Estimated by a model fitted to DFT

Interstitial boron diffusion in tetragonal zirconium dioxide (q = +1) was studied in ML-predicted r²SCAN, where its migration barrier equals 1.27 eV.